Within ML-r2SCAN+U, Ca3CoO6Zn (R-3c, rhombohedral) is found to have an average electron effective mass of 10 mₑ.